{"formula": "Ca3In2O6", "sg": "Pmc21", "xc": "ML-DFT-r2SCAN", "refractive index": 2.0}
{"formula": "Y2Ti2O5S2", "sg": "I4/mmm", "xc": "ML-DFT-HSE06", "refractive index": 2.4}
{"formula": "Cs2Hg(TeO3)2", "sg": "C2/m", "xc": "ML-r²SCAN+U and HSE06", "refractive index": 1.8}
{"formula": "CaTlS2F", "sg": "P4/nmm", "xc": "ML-r²SCAN and r²SCAN+rVV10", "refractive index": 2.8}
{"formula": "SbPSe3", "sg": "Pnma", "xc": "ML-r²SCAN and r²SCAN+rVV10", "refractive index": 4.3}
{"formula": "C8H14O10S2", "sg": "P21", "xc": "ML-DFT-HSE06", "refractive index": 1.56}
{"formula": "LiBaGaAs2", "sg": "C2/m", "xc": "ML-DFT-HSE06", "refractive index": 3.1}
{"formula": "BaCuFeO3", "sg": "Ima2", "xc": "ML-DFT-r2SCAN", "refractive index": 2.3}
{"formula": "Co3O2(SiO3)", "sg": "Pbam", "xc": "ML-DFT-HSE06", "refractive index": 2.0}
{"formula": "Li2Se2O7", "sg": "P-1", "xc": "ML-DFT-HSE06", "refractive index": 1.59}
{"formula": "ScGaO3", "sg": "Cm", "xc": "ML-DFT-HSE06", "refractive index": 1.9}
{"formula": "MgO2", "sg": "Pna21", "xc": "ML-DFT-HSE06", "refractive index": 1.65}